Estimated by a model fitted to DFT

YScO$_3$(001) [Pnma] on ZnCr$_2$O$_4$(110) [Fd$\bar{3}$m] was studied in ML-estimated r2SCAN+rVV10, where its work of separation equals 2.94 J/m². Within ML-estimated r2SCAN+rVV10, P4/mbm Nb3B2(100) on Pm-3m NiAl(110) is found to have a work of separation of 4.07 J/m².